# Machine-learning estimates for materials that may not exist (not simulated directly)

With ML-r2SCAN, we obtain for Rh3RuIn4 [R-3m] a B0 of 177 GPa.